Surrogate-model predictions

| formula | symmetry | case | method | remark | result |
|---|---|---|---|---|---|
| monoclinic HfO2 | P21/c | Cr_i migration, monoclinic, q = +2 | ML-predicted DFT-HSE06 | - | migration barrier 3 eV |
| alpha-quartz SiO2 | P3221 | Sc–F defect pair (Sc_Si–F_O) | ML-DFT-HSE06 | shallow levels aren't counted | (0/2−) CTL above the VBM 6.56 eV |
| β-Ga2O3 | C2/m | Si on Ga's site next to interstitial Fe | ML-DFT-HSE06 | shallow levels aren't counted | (3+/2+) CTL above the VBM 1.81 eV |
| sinoite (Si2N2O) | - | W–P defect pair (W_Si–P_Si) | surrogate DFT-HSE06 | shallow levels aren't counted | (+/0) CTL above the VBM 4.38 eV |